Within ML-r2SCAN+U, Co12 O16 Ru3 S8 (space group P-1) is found to have a distance to the next conduction band of its spin of 0.06 eV.
Within ML-r²SCAN, a-Co-Y-Si-B (22 at.% Y, 6 at.% Si and 6 at.% B, balance Co) (remark: a learned potential made the glass) is found to have a mean coordination of 11.6.
Within ML-r²SCAN, La2MnZn10InCu2 (space group P-1) is found to have a reflectance (550 nm) of 63.0 %.
Within ML-r²SCAN, B1 H1 K1 O10 P3 (space group P-1) is found to have an electron polaron binding of 199 meV.